ML-r2SCAN predicts that N₈PtAu₂ (C2/m) has a predicted band gap of 0.13 eV.
ML-DD-RSH-CAM gives a substitutional Si impurity at the Al site (Si(Al)) in ScAlO₃ (Pnma) (remark: further charges may be stable) an acceptor ionization energy (0/1−) of 7.56 eV.